Properties predicted by machine learning for materials that may not exist.

Calculations on C₇H₂Cl₃N [P2₁/c] with ML-r2SCAN+rVV10 yield a ΔHf of 0.02 eV atom⁻¹. Calculations on the (100) facet of Ca₃PCl₃ [I4₁32] (from the bulk band edges) with ML-r2SCAN+rVV10 yield an ionization energy of 4.55 eV. Calculations on amorphous Si76Ge24 oxide with ML-r2SCAN+rVV10 (remark: a learned potential made the glass) yield a density of 2.57 g cm⁻³. Calculations on the (110) facet of CoSrO₂ [Cmcm] with ML-r2SCAN+U+rVV10 yield an ionization energy of 2.49 eV. With ML-r2SCAN meta-GGA, we obtain for Ga₄TaZr [I-4m2] an unscreened plasma frequency of 3.91 eV. With ML-r2SCAN+rVV10, we obtain for a-Ge₁₅Sb₁₅Te₇₀ (at.%) (remark: a learned potential made the glass) an elastic modulus of 21.1 GPa. With an ML model of a learned potential, we obtain for a-As₁₁Te₈₉ (at.%) a density of 5.79 g cm⁻³. With an ML model of the study of adsorption in HSE06+D4 (starting from r2SCAN's structures), we obtain for the (010) facet of ZrVZnSi₃Pt₅ [P1] a HSE06-D4 Ead of H of -0.64 eV. Calculations on the (001) facet of Al₄AsTe₃ [I4/mmm] with ML-r2SCAN+rVV10 yield an E_surf of 0.30 J/m². With ML-HSE06 hybrid DFT, we obtain for CaTiTePbO₈ [P-1] an estimated energy gap of 3.19 eV. With ML-r2SCAN+rVV10, we obtain for the (105) surface of ScNi4Al8 [I4/mmm] a work function of 4.35 eV. Calculations on a-Al₂O₃–HfO₂–ZrO₂ (29.9 mol% Al₂O₃, 35.1 mol% HfO₂, 35.1 mol% ZrO₂) with ML-r2SCAN+rVV10 (remark: a learned potential made the glass) yield an elastic modulus of 148 GPa.